Surrogate-model predictions

Q: What does ML-estimated HSE06 give for substitutional Si on the B sublattice next to a Ta atom occupying a B site in bulk hexagonal BN (remark: shallow levels aren't counted)?
A: The E(+2/+1) − E_VBM is 2.03 eV.

Task: estimate the ML-predicted HSE06 result for interstitial K directly beside the Bi-on-Ge substitution in diamond-cubic Ge (remark: shallow levels aren't counted).
Answer: +2/0 level, VBM-referenced 0.62 eV

Task: estimate the estimated HSE06 result for Te substituting for Si directly beside the F_i defect in 4H-SiC [P63mc] (remark: shallow levels aren't counted).
Answer: transition level above valence band (+1/-1) 2.65 eV

Task: estimate the ML-estimated HSE06 result for the S_O-Si_Al pair in rhombohedral perovskite LaAlO3.
Answer: pair binding energy (S_O(+2) + Si_Al(+1) → S_O–Si_Al(+3)) -0.16 eV

Task: estimate the ML-HSE06 result for P on the Si site beside Ba replacing a Si atom in alpha-quartz SiO2 [P3221].
Answer: binding energy (positive if they attract) (Ba_Si(-2) + P_Si(+1) → Ba_Si–P_Si(-1)) 2.61 eV

Q: What does ML-estimated HSE06 give for Fe on interstitial sites in charge state +1 in HfO2 [Pca21] (polar orthorhombic)?
A: The migration barrier is 2.22 eV.

Q: What does ML-HSE06 give for the first-neighbour pair formed by a single Fe atom replacing Ga and the P-on-Ga substitution in beta-Ga2O3?
A: The pair binding energy (Fe_Ga(-1) + P_Ga(0) → Fe_Ga–P_Ga(-1)) is 0.2 eV.

Task: estimate the ML-HSE06 result for the Sb-on-C substitution and the Sn-on-C substitution side by side in diamond.
Answer: pair binding energy for a Fermi level at the valence band's top -3.04 eV